Approximate values: calculated results with some random noise added.

What does approximate r²SCAN give for the diffusional activation energy of diffusion of Al-site Ge via Al vacancies in fcc Al (Fm-3m, no. 225)? about 1.57 eV.
Note on diffusion of Rh-site Zr via Rh vacancies in fcc Rh (Fm-3m, no. 225): diffusional activation energy with approximate r²SCAN is about 3.38 eV.
Note that the approximate r²SCAN diffusional activation energy for diffusion of Nb-site Sn via Nb vacancies in bcc Nb (Im-3m, no. 229) is about 3.70 eV.
Within approximate r²SCAN, the diffusional activation energy for diffusion of Ni-site Re via Ni vacancies in fcc Ni (Fm-3m, no. 225) comes to 3.09 eV.
Applied to diffusion of Al-site Ru via Al vacancies in fcc Al (Fm-3m, no. 225), approximate r²SCAN gives the diffusional activation energy as 2.99 eV.
Approximate r²SCAN | Pt migration by the vacancy mechanism in Nb (Im-3m, bcc, on Nb's site, paired with a vacancy of Nb) | diffusional activation energy | 3.89 eV
Checked the approximate r²SCAN diffusional activation energy for Ge migration by the vacancy mechanism in Nb (Im-3m, bcc, on Nb's site, paired with a vacancy of Nb) and got 2.75 eV.
The approximate r²SCAN result for the diffusional activation energy of diffusion of Pt-site Sn via Pt vacancies in fcc Pt (Fm-3m, no. 225) is 1.45 eV.
Question: For diffusion of Ag-site Ga via Ag vacancies in fcc Ag (Fm-3m, no. 225), what is the diffusional activation energy in approximate r²SCAN? Answer: about 1.3 eV.
According to approximate r²SCAN, the diffusional activation energy for diffusion of Nb-site Zn via Nb vacancies in bcc Nb (Im-3m, no. 229) equals about 3.4 eV.
Approximate r²SCAN puts the diffusional activation energy for diffusion of Nb-site Pd via Nb vacancies in bcc Nb (Im-3m, no. 229) at about 3.39 eV.
The table lists the approximate r²SCAN diffusional activation energy for diffusion of Al-site Re via Al vacancies in fcc Al (Fm-3m, no. 225) (remark: The lowest form has the vacancy as far from the guest as the definition allows, so they may repel, and be kept together only by the definition) as about 3.22 eV.
The approximate r²SCAN diffusional activation energy for diffusion of Pt-site Si via Pt vacancies in fcc Pt (Fm-3m, no. 225) (remark: The final single points moved r2SCAN's barrier by -0.10 eV, so it depends on the k-points, or on which electronic state a run finds) is 1.01 eV.
As for diffusion of Nb-site Al via Nb vacancies in bcc Nb (Im-3m, no. 229), the diffusional activation energy with approximate r²SCAN comes out at 3.34 eV.
With exchange and correlation described by approximate r²SCAN, the diffusional activation energy for diffusion of Ru-site Pt via Ru vacancies in hcp Ru (P6₃/mmc, no. 194) is 4.98 eV.
With exchange and correlation described by approximate r²SCAN, the diffusional activation energy for diffusion of Ag-site Ti via Ag vacancies in fcc Ag (Fm-3m, no. 225) is about 1.35 eV.
